Estimated by a model fitted to DFT

formula; method; remark; work of separation W_sep [J/m²]
Mo-ended rhombohedral MoB2-structured MoB2(0001) covered by Y(0001); surrogate r2SCAN+rVV10; this method has passed no lab check, and failed one on pairs that react; 3.3
Fm-3m Ac(100) on P42/mnm IrO2(110); surrogate r2SCAN+rVV10; -; 4.4
WSi2(001)/TiTc(100) interface; surrogate r2SCAN+rVV10; -; 6.9
SrPd2(111)/Mg2PN3(100) interface; surrogate r2SCAN+rVV10; this method failed a lab check: work of separation; 1.2
Cu(100)/monoclinic HfZrO4(10-2) [ferroelectric hafnia (210)] interface; surrogate r2SCAN+rVV10; this method failed a lab check: work of separation; 1.2
VTc(110)/BaBr2(100) interface; surrogate r2SCAN+rVV10; this method failed a lab check: work of separation; 0.8
Pnma YScO3(110) on R-3m Bi2Te2S(0001); surrogate r2SCAN+rVV10; -; 0.4
NaF(100)/PrOBr(001) interface; surrogate r2SCAN+rVV10; -; 0.2
valentinite-structured Sb2O3(100) covered by AgMg(110); surrogate r2SCAN+rVV10; this method failed a lab check: a work of adhesion's change between two substrates; 0.3
Fd-3m ZnGa2O4(100) on Fm-3m LiF(100); surrogate r2SCAN+rVV10; -; 0.5
Fm-3m ThSe(100) on Fd-3m ZnRh2O4(100); surrogate r2SCAN+rVV10; this method failed a lab check: work of separation; 5
HgPo(100)/Cu15Si4(100) interface; surrogate r2SCAN+rVV10; -; 1.6
V2B3(010)/RhSi(100) interface; surrogate r2SCAN+rVV10; -; 4
YGe3(001)/K2SnCl6(111) interface; surrogate r2SCAN+rVV10; this method failed a lab check: work of separation; 0.5
C2/c LaNbO4(110) on Pnna BiTaO4(110); surrogate r2SCAN+rVV10; -; 1.3
P6422 TaSi2(10-11) on Fm-3m LaMg3(100); surrogate r2SCAN+rVV10; -; 2.6